Q: What does an ML model of a dielectric-dependent hybrid+SOC give for β-Al0.25In0.25Ga1.5O3/β-Ga0.75Al1.25O3 on β-Ga2O3(001) (remark: this method failed a lab check)?
A: The barrier height for holes going from β-Al0.25In0.25Ga1.5O3 to β-Al1.25Ga0.75O3 is 0.20 eV.

Q: What does an ML model of a dielectric-dependent hybrid+SOC give for LaScO3/Ba0.5Sr0.5Hf0.25Sn0.75O3 on La0.5Bi0.5Al0.25In0.75O3(001) (remark: this method failed a lab check)?
A: The barrier height for holes going from LaScO3 to Ba0.5Sr0.5Hf0.25Sn0.75O3 is 0.62 eV.

Q: What does an ML model of a dielectric-dependent hybrid+SOC give for SrSnO3/SrGe0.75Ti0.25O3 on SrTiO3(001) (remark: this method failed a lab check)?
A: The barrier height for holes going from SrSnO3 to SrTi0.25Ge0.75O3 is -0.86 eV.

Q: What does an ML model of a dielectric-dependent hybrid+SOC give for PbTiO3/SrZrO3 on PrScO3(001) (remark: this method failed a lab check)?
A: The barrier height for holes going from PbTiO3 to SrZrO3 is 1.58 eV.